KTaxSb1−xO3 (x = 0.25)–LaGaxSc1−xO3 (x = 0.25) heterointerface on a (001) Ba0.5Sr0.5HfO3 substrate by an ML model of a dielectric-dependent hybrid with spin–orbit coupling (remark: this method failed a lab check) => valence band offset of KTa0.25Sb0.75O3 with respect to LaGa0.25Sc0.75O3 -0.2 eV